Estimated by a model fitted to DFT

ML-predicted r²SCAN+rVV10 run on Pm-3m Fe4N(110) on Pnnm FeP2(001) (remark: this method failed a lab check: work of separation) finished: ideal work of separation (W_sep) = 3.45 J/m2
ML-predicted r²SCAN+rVV10 run on PtSn(10-11) with a ZrTe5(010) overlayer finished: ideal work of separation (W_sep) = 1.02 J/m2